# Learned estimates of DFT results

At the ML-DFT-r2SCAN level, RaUO4 (Pbcm) (T = 300 K) shows a frequency below which heat is carried (90%) of 425 cm-1.
According to ML-DFT-r2SCAN, Ta3B2 (P4/mbm) has a longitudinal sound speed of 6.0 km/s.
At the ML-r2SCAN shifted to the HSE06 gap level, AlAs2 (I4122) shows a birefringence at 589 nm of 0.20.
According to ML-DFT-r2SCAN, NdLa11 (I41/amd) has an absorption of a small sphere in water (700 to 1350 nm) of 3.2 μm²/μm³.
At the ML-r2SCAN+rVV10 and r2SCAN level, ZnCdSi2Ag4S8 (I-42m) shows a largest shear thickness coupling k2 of 5 %.
According to ML-DFT-r2SCAN, Sc3Ti2N5 (I4/mmm) has a states at Fermi level of 0.24 per eV per atom.
According to ML-r2SCAN with HSE06 band edges, Li on the Sr site in SrSO4 (Pnma) (optimal growth conditions for forming the defect) (remark: further charges may be stable) has a formation energy with Fermi level at valence band top (charge -1) of 3.4 eV.
According to ML-DFT-r2SCAN, YMg8Zn2Ni3Ag5 (I4/mmm) has a plasmonic quality −ε1/ε2 at 633 nm of 0.6.